Estimates, from a fitted model

# ML-estimated formation enthalpy [eV/atom]
Y3Al11 | -0.40
Ga4CS4 | -0.76
SN2O4 | -0.55
NPt [#142] | 0.36
Nb2ZnFe3O10 | -2.23
Ni0.33Mg1.67GeSe4 | -0.87
V2Se4O13 [#14] | -1.37
AlSn2 | -0.05
GdCd3MnRh | -0.33
Ho2TeO2 | -3.27
Zn2Si | -0.06
Rb2NaBr3 | -1.97
Fe2.7Ga0.3O4 | -1.73
RbErTe2 [R-3m] | -1.55
PF2 | -2.13
KTiF5 | -3.48
Ce0.79Sm0.21O1.9 | -3.80
K2MnI4 | -1.30
CaB4As | -0.50
Cd2O6 | -0.53
Nb5Pb3 | -0.04
MgPH3O5 | -2.09
Co23C6 | 0.08
Nb9VO25 | -2.78